Estimated by a model fitted to DFT

Compound & Functional & Remark & Ideal work of separation [J/m²] \\
\hline
HgIn(10-14)/As₂Te₃(001) stack & surrogate r2SCAN+rVV10 & this method failed a lab check: work of separation & 0.67 \\
CuAu(101)/Ti₃AlN(110) stack & surrogate r2SCAN+rVV10 & - & 3.73 \\
P4/nmm LaOF(100) on P-43m Cu3TaSe4(110) & surrogate r2SCAN+rVV10 & - & 0.92 \\
Pt₂Si(100)/Ti₂GaN(0001) stack & surrogate r2SCAN+rVV10 & - & 4.8 \\
V₅Si₃(101)/YPt₃(111) stack & surrogate r2SCAN+rVV10 & - & 3.88 \\
Fm-3m TaN(100) on I4/mmm BaO2(001) & surrogate r2SCAN+rVV10 & this method failed a lab check: work of separation & 1.83 \\
Ag(111)/Co-terminated CoSi(111) & surrogate r2SCAN+rVV10 & this method has passed no lab check, and failed one on pairs that react & 2.14 \\
ErMg(110)/ScB₂(10-11) stack & surrogate r2SCAN+rVV10 & - & 2.66 \\
Tl(0001)/polar orthorhombic hafnia-structured ZrO₂(210) & surrogate r2SCAN+rVV10 & this method failed a lab check: a work of adhesion's change between two substrates & 0.61 \\
P6/mmm ThIr5(11-21) on P6/mmm YB2(10-11) & surrogate r2SCAN+rVV10 & - & 4.25 \\
WB₂(0001)/NdB₆(111) stack & surrogate r2SCAN+rVV10 & - & 3.87 \\
MgAu(110)/BeO(11-20) stack & surrogate r2SCAN+rVV10 & this method failed a lab check: work of separation & 0.58 \\
Cu₁₅Si₄(100)/Na(100) stack & surrogate r2SCAN+rVV10 & - & 1.41 \\
P63/mmc AuSn(10-11) on I4/mmm WSi2(001) & surrogate r2SCAN+rVV10 & - & 2.14 \\
Pm-3m FeCo(110) on P6222 NbSi2(10-10) & surrogate r2SCAN+rVV10 & - & 4.08 \\
BeO(10-10)/SrSb₂O₆(11-20) stack & surrogate r2SCAN+rVV10 & - & 1.1 \\
TiAl(101) on MoC(10−10) (tungsten carbide structure) & surrogate r2SCAN+rVV10 & this method has passed no lab check, and failed one on pairs that react & 4.8 \\
Pt(111) on Mo-ended MoB2(0001) (rhombohedral MoB2 structure) & surrogate r2SCAN+rVV10 & this method has passed no lab check, and failed one on pairs that react & 4.96 \\
TaNi₃(010)/InAs(100) stack & surrogate r2SCAN+rVV10 & this method failed a lab check: work of separation & 3.5 \\
ScAl₃(100)/UO₃(100) stack & surrogate r2SCAN+rVV10 & this method failed a lab check: work of separation & 2.85 \\
Nb(110)/CoO-terminated PtCoO₂(01−11) & surrogate r2SCAN+rVV10 & this method has passed no lab check, and failed one on pairs that react & 4.03 \\
LaRh₂(110)/AlSb(110) stack & surrogate r2SCAN+rVV10 & this method failed a lab check: work of separation & 2.17 \\
Zr₃AlN(001)/SiSe₂(110) stack & surrogate r2SCAN+rVV10 & this method failed a lab check: work of separation & 1.81 \\
Ir(001)/LaGaO₃(010) & surrogate r2SCAN+rVV10 & this method failed a lab check: a work of adhesion's change between two substrates & 2.26 \\